Calculated results with some random noise added

A complex of As on the N site and a Ga interstitial in α-GaN was studied in approximate HSE06, where its binding energy (positive if they attract) (Fermi level at the valence band's top) equals 0.59 eV.
Within approximate HSE06, a complex of Al on the Hf site and Ta on the Hf site in ferroelectric orthorhombic HfO₂ (remark: some electrons of Al_Hf–Ta_Hf(-5) may be the host's own; Al_Hf–Ta_Hf(-5) may not be converged; some electrons of Al_Hf–Ta_Hf(-6) may be the host's own; Al_Hf–Ta_Hf(-6) may not be converged) is found to have a transition level above valence band (-5/-6) of 5.81 eV.